Estimated by a model fitted to DFT

formula; method; work of separation [J/m²]
Pbam Ru5Si3(110) on Pm-3m HoHg(100); ML-r2SCAN+rVV10; 3.9